Machine-learning estimates, not calculations

ScB2 (11-20) [P6/mmm]/Lu2WO6 (100) [P2/c]
functional: ML-predicted r²SCAN+rVV10
remark: this method failed a lab check: work of separation
work per unit area to separate the interface into two free surfaces: 2 J m⁻²

BaSi2O5 (100) [Pnma]/Ba2Bi2O5 (100) [P21/c]
functional: ML-predicted r²SCAN+rVV10
work per unit area to separate the interface into two free surfaces: 0.52 J m⁻²

YGe3 (010) [Cmcm]/YB6 (110) [Pm-3m]
functional: ML-predicted r²SCAN+rVV10
work per unit area to separate the interface into two free surfaces: 2.93 J m⁻²

In (110) [I4/mmm]/SiTe2 (0001) [P-3m1]
functional: ML-predicted r²SCAN+rVV10
work per unit area to separate the interface into two free surfaces: 0.67 J m⁻²